Estimates from a network trained on simulations (not simulated directly).

GaTlLaAsS5 [Pc] by ML-r2SCAN+rVV10 => shear modulus 15 GPa
amorphous Si30Sb10Ag8Te52 by ML-r2SCAN+rVV10 (remark: a learned potential made the glass) => formation energy 0.1 eV/atom
AlAsSe [Pbam] by ML-DFT-r2SCAN => estimated band gap 1.6 eV
a-Ca0.52Si0.36Mg0.12O1.36 by ML-r2SCAN with HSE06's shift (remark: a learned potential made the glass; this method failed a lab check) => estimated Tauc gap 5.8 eV
CuAu (101)/AlN (10−10) (wurtzite type) stack by ML-r2SCAN+rVV10 with HSE06 band edges => electron barrier 3.3 eV
largely disordered Pd3Ba/amorphous Al2O3 stack, interfacial oxygen 4.5 nm⁻² by ML-DFT-r2SCAN (remark: a learned potential made the glass; this method failed a lab check) => effective work function 4.5 eV
Rh7Co4Fe3Cr2 [C2221] by ML-DFT-r2SCAN => phonon-limited resistivity at 300 K 22 μΩ cm
WBa3N4 [Pbca] by ML-DFT-r2SCAN => formation energy -1.1 eV per atom
Ga3RhSc8(11-20) surface [P63mc] by ML-DFT-r2SCAN => surface energy 1.4 J/m²
Pd3Mg2Sb [R-3m] by ML-DFT-r2SCAN => estimated band gap 0.0 eV
I4/mmm BaO2(001) on P-4m2 InGaAs2(001) [zincblende (100)] by ML-r2SCAN+rVV10 with HSE06 band edges => valence offset (film less substrate) -2.0 eV
HgSc4Mg4Se10S [P-1] by ML-DFT-r2SCAN (remark: without LO-TO splitting) => highest zone-center phonon 311 cm⁻¹